Nb(110) contact to ML h-BN by ML-r2SCAN+rVV10 → unrelaxed work of separation 1.01 J/m²
Rh$_{5}$GaSc$_{3}$Zr$_{2}$Y in C2, monoclinic, (001) surface by ML-r²SCAN → surface energy 1.50 J/m²
C$_{18}$H$_{26}$MgN$_{8}$O$_{10}$S$_{2}$ in P$\bar{1}$, triclinic by ML-r2SCAN+rVV10 → predicted band gap 2.98 eV
CaTi4(PO4)6 in R-3, at 300 K by ML-r²SCAN → isotopically pure lattice thermal conductivity 1.60 W/(m K)
Zn$_{2}$NbGe$_{3}$O$_{9}$ in P4/nmm, tetragonal, germanium vacancy migration, ion charge: 3, path: the easiest by ML-HSE06 on a learned potential's paths → migration barrier 1.37 eV
orthorhombic GdFeO3 (100) surface by ML-r2SCAN+U+rVV10 → surface energy 1.56 J/m²
Ta(110) contact to ML MoS$_{2}$ by ML-r2SCAN+rVV10 with HSE06 band edges (remark: this method failed a lab check) → electron barrier 0.88 eV
Zn$_{2}$Si$_{2}$SbAs$_{3}$ in C2, monoclinic by ML-r²SCAN → mean lattice thermal conductivity with one isotope of each element at 300 K by the Boltzmann equation in r2SCAN 17.1 W/(m K)
GaN with an amorphous ZnO$_{0.73}$N$_{0.18}$ overlayer by ML-r2SCAN with hybrid band edges (remark: a learned potential made the glass; this method failed a lab check) → electron barrier -0.78 eV
Ag$_{2}$LiSbS$_{4}$ in Pnma, orthorhombic, sulfur-on-antimony antisite defect by ML-HSE06 (remark: further charges may be stable) → transition level above valence band (0/-1) 1.08 eV
CuPd(110) on NaF(001) (rock salt structure) by ML-r2SCAN+rVV10 with HSE06 band edges → electron barrier 4.36 eV
WO$_{3}$(001)/Re(0001) interface by ML-r2SCAN+rVV10 (remark: this method failed a lab check) → work of separation 1.21 J/m²
VRbF$_{3}$ in P6$_{3}$cm, hexagonal, Rb–V antisite pair, charge: 0 by ML-r2SCAN+U → energy to exchange two nearby atoms 3.77 eV
Pa-3 SrN2O6(110) on P42/nmc ZrO2(100) by ML-r2SCAN+rVV10 with HSE06 band edges → valence offset (film less substrate) -1.35 eV
TaRbS3 in Pnma, temperature: 300 by ML-r2SCAN+rVV10 → mean lattice thermal conductivity with one isotope of each element at 300 K by the Boltzmann equation in r2SCAN 1.18 W/(m K)
AuAl$_{2}$(111) contact to ML InSe by ML-r2SCAN+rVV10 → unrelaxed work of separation 0.50 J/m²
As(0001) contact to ML PtS$_{2}$ by ML-r2SCAN+rVV10 with HSE06 band edges (remark: this method failed a lab check) → electron barrier 0.43 eV
UBaO$_{4}$ in I4$_{1}$/a, tetragonal, vacant barium site, at the allowed chemical potentials that minimize its formation energy by ML-r2SCAN with HSE06 band edges (remark: further charges may be stable) → formation energy with Fermi level in mid gap 2.03 eV
SiGe with an amorphous Si$_{0.7}$Ca$_{0.3}$O$_{1.7}$ overlayer by ML-r2SCAN with hybrid band edges (remark: a learned potential made the glass; this method failed a lab check) → electron barrier 2.99 eV
CeNpS4 in P4/mmm by ML-r²SCAN → bulk modulus 84 GPa
HfO$_{2}$ in Fd$\bar{3}$m, cubic, (111) surface by ML-r²SCAN → surface energy 0.80 J/m²
Au$_{3}$RuZn$_{5}$Hf$_{3}$ in I4/mmm, tetragonal by ML-r²SCAN → shear modulus 48.0 GPa
SrCa3Sn6Ge2P8 in R-3m by ML-HSE06 → predicted band gap 0.09 eV
TiCaO$_{3}$ in P4mm, tetragonal, (110) surface, from the bulk band edges by ML-r²SCAN → ionization energy 6.55 eV